- CaAl₂ in contact with InAs(001): ML-r2SCAN with HSE06 band edges (remark: this method failed a lab check) electron barrier -0.69 eV